Estimated by a model fitted to DFT

C2/m Ga2O3(100) on P-31m BaSb2O6(11-20) by ML-estimated r²SCAN+rVV10 -> work of separation 1.5 J/m²
Fm-3m BaSe(100)/P63/mmc InGaO3(10-12) junction by ML-estimated r²SCAN+rVV10 -> work of separation 0.7 J/m²
P-3m1 ZrSe2(0001)/Fm-3m Rb2O(100) junction by ML-estimated r²SCAN+rVV10 -> work of separation 0.5 J/m²
Fm-3m LaH2(111)/4H SiC(0001)A junction by ML-estimated r²SCAN+rVV10 (remark: this method failed a lab check: work of separation) -> work of separation 2.5 J/m²
Pnnm PtGe2(101)/R-3m CuRhO2(10-14) junction by ML-estimated r²SCAN+rVV10 (remark: this method failed a lab check: work of separation) -> work of separation 1.9 J/m²
Cmmm Nb5B6(010)/P4mm BaTiO3(100) junction by ML-estimated r²SCAN+rVV10 (remark: this method failed a lab check: work of separation) -> work of separation 3 J/m²
P6/mmm TiB2(0001)/Fm-3m Pd(100) junction by ML-estimated r²SCAN+rVV10 -> work of separation 5.8 J/m²
P42/mnm RuO2(100)/Pm-3m NbIr3(110) junction by ML-estimated r²SCAN+rVV10 -> work of separation 3.5 J/m²
P63/mmc Ru(0001) on R-3m Ba3As2O8(0001) by ML-estimated r²SCAN+rVV10 (remark: this method failed a lab check: work of separation) -> work of separation 0.5 J/m²
Pmmn Ag3Sn(001)/R-3m Bi3Se4(0001) junction by ML-estimated r²SCAN+rVV10 -> work of separation 0.5 J/m²
P63/mmc ScTe(10-10)/R-3m RbHoSe2(11-20) junction by ML-estimated r²SCAN+rVV10 (remark: this method failed a lab check: work of separation) -> work of separation 0.5 J/m²
Ce(001) on a Sr-terminated SrHfO3(010) (orthorhombic perovskite structure) substrate by ML-estimated r²SCAN+rVV10 (remark: this method failed a lab check: a work of adhesion's change between two substrates) -> work of separation 1.3 J/m²
P6322 BaAl2O4(0001)/Fm-3m BaF2(111) junction by ML-estimated r²SCAN+rVV10 -> work of separation 1.3 J/m²
P21/m Nb2Se3(10-1)/I4/mmm TiAl3(101) junction by ML-estimated r²SCAN+rVV10 -> work of separation 1.4 J/m²
Pm-3m ScAl3(100)/P4/mbm V3B2(110) junction by ML-estimated r²SCAN+rVV10 -> work of separation 4 J/m²
I4/mmm WSi2(001) on Fm-3m TaC(100) by ML-estimated r²SCAN+rVV10 -> work of separation 3.8 J/m²